Calculated results with some random noise added

Q: What does approximate HSE06 hybrid DFT give for a P_Ge-N_O pair in quartz-type GeO₂?
A: The (2+/+) defect level above the top of the valence band is 0.61 eV.

Q: What does approximate HSE06 hybrid DFT give for Ge on Al's site next to Mg on Al's site in alpha-Al2O3 [R-3c] (remark: some electrons of Ge_Al–Mg_Al(-4) may be the host's own; some electrons of Ge_Al(-3) may be the host's own)?
A: The E_bind (isolated defects minus complex) for Ge_Al³⁻ + Mg_Al⁻ ⇌ (Ge_Al-Mg_Al)⁴⁻ is -0.63 eV.